{"compound": "monolayer phosphorene on Cu(100)", "method": "ML-r2SCAN+rVV10 with HSE06 band edges", "remark": "this method failed a lab check", "n-type SBH [eV]": 0.42}
{"compound": "amorphous Ge24As45Se19S12", "method": "ML-r2SCAN+D3", "remark": "a learned potential made the glass", "formation energy [eV atom⁻¹]": -0.02}
{"compound": "amorphous Si₀.₈Hf₀.₂O₁.₇₁N₀.₁₉/Ge stack", "method": "ML-r2SCAN with hybrid band edges", "remark": "a learned potential made the glass; this method failed a lab check", "electron barrier height [eV]": 3.85}
{"compound": "tetragonal MoSi₂(001) contact on cubic RuS₂(100)", "method": "ML-r2SCAN+rVV10 with HSE06 band edges", "remark": "this method failed a lab check", "n-type SBH [eV]": 0.19}
{"compound": "TlCuMoSe₂S₂", "space_group": "#1", "system": "temperature: 300", "method": "ML-r²SCAN", "κ_L (avg., isotopically pure, 300 K, r2SCAN-BTE) [W/m-K]": 0.57}
{"compound": "Zn₄Ag₉Pd₄₂Au₃", "space_group": "#83", "method": "ML-r²SCAN", "unscreened plasma frequency ω_p from the r²SCAN functional [eV]": 4.20}
{"compound": "1T'-MoTe₂(001) on top of rhombohedral NaLuS₂(10-14)", "method": "ML-r2SCAN+rVV10", "remark": "this method failed a lab check", "ideal work of separation (W_sep) [J/m²]": 0.34}
{"compound": "TmRe2", "space_group": "P63/mmc", "system": "(10-12) surface", "method": "ML-r²SCAN", "specific surface energy [J/m²]": 2.56}